Estimates for ideal, clean interfaces

Task: estimate the ML-estimated r2SCAN+rVV10 result for a film of cubic V3Si(111) on cubic FeRh(111).
Answer: work of separation 4.48 J/m²

Q: What does ML-estimated r2SCAN+rVV10 give for Fm-3m KBr(110) on P21/m HfSe3(10-1)?
A: The work of separation is 0.26 J/m².